Estimated by a model fitted to DFT

compound & space group & case & theory & remark & result \\
\hline
cuprite Cu2O & - & nearest-neighbour pair of interstitial C and a vacancy left by a missing Cu atom & ML-HSE06 & - & binding energy (positive if they attract) (v_Cu(-1) + C_i(+2) → v_Cu–C_i(+1)) 3.6 eV \\
bulk hexagonal BN & - & P on the B site beside a F atom occupying a N site & surrogate HSE06 & shallow levels aren't counted & thermodynamic +1/0 level above the valence band 2.82 eV \\
beta-Si3N4 & - & complex of an Al atom occupying a Si site and interstitial Li & ML-predicted HSE06 & shallow levels aren't counted & 0/-2 ionization level above the VBM 5.25 eV \\
rhombohedral LaAlO3 & R-3c & Y-on-Al substitution with a single Y atom replacing Al as its nearest neighbour & ML-predicted HSE06 & - & binding energy with the Fermi level at the valence band's top 0.06 eV \\
wurtzite AlN & P63mc & Sc_Al substitution next to a Co interstitial & ML-predicted HSE06 & - & defect-pair binding energy for Sc_Al(0) + Co_i(+3) → Sc_Al–Co_i(+3) 0.15 eV \\
zinc-blende GaAs & F-43m & first-neighbour pair formed by a vacancy on the Ga sublattice and the La-on-Ga substitution & surrogate HSE06 & shallow levels aren't counted & -1/-2 thermodynamic level (from VBM) 0.61 eV \\
4H-SiC & - & Mn_Si-Li_i pair & ML-HSE06 & shallow levels aren't counted & ε(+1/0) − E_V 0.91 eV \\
hexagonal La2O3 & - & Re_La–V_La complex, q = -1 & estimated r2SCAN & - & migration barrier 2.35 eV \\
crystalline InGaZnO4, with Ga and Zn ordered in rows & - & Sr substituting for Zn directly beside Zr at a site normally held by In & estimated HSE06 & - & fixed-charge binding energy (q = +1) 0.12 eV \\
zinc-blende ZnSe & - & complex of As at a Se site and a Fe_i interstitial & ML-estimated HSE06 & shallow levels aren't counted & +1/0 charge-state transition energy above the VBM 0.93 eV \\
Si & - & substitutional Zr on the Si sublattice diffusing with a Si vacancy with charge +1, diamond-cubic & ML-predicted HSE06 & - & energy barrier for diffusion (excluding formation) 2.5 eV \\
monoclinic Ga2O3 & - & Fe substituting for Ga next to La replacing a Ga atom & ML-estimated HSE06 & - & fixed-charge binding energy for Fe_Ga(0) + La_Ga(0) → Fe_Ga–La_Ga(0) 0.1 eV \\
wurtzite ZnO & - & Ge interstitial, q = 0 & surrogate HSE06 & - & migration energy 0.86 eV \\
MoS2 & P63/mmc & interstitial O diffusion, bulk 2H, charge 0 & ML-estimated r2SCAN & - & diffusion barrier 1.42 eV \\
zinc-blende SiGe & F-43m & one C atom in an interstitial position and B at a site normally held by Ge side by side, an ordered alloy & ML-HSE06 & - & charge-neutral pair binding energy 1.5 eV \\
polar orthorhombic HfO2 & Pca21 & Cu on the Hf site next to a F atom occupying an O site & ML-HSE06 & - & binding energy when E_F lies at the host's own trapped hole's level 0.35 eV \\
ZnS & F-43m & +2 state of Pt in interstitial configuration, zinc-blende & surrogate HSE06 & - & diffusion barrier 0.84 eV \\
zinc-blende GaP & F-43m & Al at a Ga site paired with Br on the P site & ML-predicted HSE06 & - & fixed-charge binding energy for Al_Ga(0) + Br_P(+2) → Al_Ga–Br_P(+2) 0.08 eV \\
CdTe & - & Si_Te–V_Te complex in the -2 charge state, zinc-blende & surrogate r2SCAN & - & energy barrier for diffusion (excluding formation) 1.81 eV \\
ZrSiO4 & I41/amd & substitutional Sn on the Si site and W occupying one Zr site side by side & surrogate HSE06 & shallow levels aren't counted & -1/-2 charge-state transition energy above the VBM 5.7 eV \\
zinc-blende InP & - & single In vacancy as a nearest neighbour of O at a site normally held by P & surrogate HSE06 & - & energy released by the reaction O_P(+1) + v_In(-2) → O_P–v_In(-1) 1.75 eV \\
wurtzite GaN & - & complex of indium on the gallium site and a gallium vacancy & ML-estimated HSE06 & shallow levels aren't counted & ε(+1/0) above the valence band maximum 0.69 eV \\
cubic GaSb & - & complex of carbon in place of one gallium atom and tungsten in place of one gallium atom & surrogate HSE06 & - & binding energy (attraction positive) for C_Ga(+1) + W_Ga(0) → C_Ga–W_Ga(+1) 0.23 eV \\
CuAu-I ordered InGaAs2 & P-4m2 & S at an As site beside Ge replacing an In atom, an ordered alloy & estimated HSE06 & - & binding energy associated with Ge_In(+1) + S_As(+1) + 2 e⁻ → Ge_In–S_As(0) -0.25 eV \\
tetragonal SrTiO3 & I4/mcm & As_O substitutional defect paired with substitutional Mn on the Sr site at nearest-neighbour distance & ML-HSE06 & shallow levels aren't counted & transition level above valence band (+5/+3) 1.42 eV \\
periclase (MgO) & - & N replacing an O atom beside Cl replacing an O atom & ML-estimated HSE06 & - & binding energy (positive if they attract) (between neutral defects) 4.57 eV \\
bixbyite Sc2O3 & - & germanium atom occupying a scandium site next to manganese in place of one scandium atom & ML-estimated HSE06 & shallow levels aren't counted & +3/+2 level, VBM-referenced 0.6 eV \\
diamond & - & +2 state of Ti_int & ML-HSE06 & - & diffusion barrier 2.2 eV \\
zinc-blende AlAs & - & substitutional B on the Al sublattice diffusing with a Al vacancy in charge state -3 & estimated r2SCAN & - & energy barrier for diffusion (excluding formation) 2.21 eV \\
monoclinic ZrO2 & P21/c & B on Zr's site next to interstitial O & estimated HSE06 & - & binding energy of the -3 complex 0.41 eV \\
diamond-cubic Ge & - & As on Ge's site next to Nb on Ge's site & estimated HSE06 & - & binding energy for E_F pinned at mid-gap 0.12 eV \\
HfZrO4 & Pc & Mg replacing a Hf atom beside Be in place of one Hf atom, an ordered alloy & ML-HSE06 & - & pair binding energy (Be_Hf(0) + Mg_Hf(-1) → Be_Hf–Mg_Hf(-1)) 1.57 eV \\